# Properties predicted by machine learning for materials that may not exist

compound	symmetry	theory	interband ε2 (1 eV)
MnRh4Al3	P4/mmm	ML-r²SCAN	25.8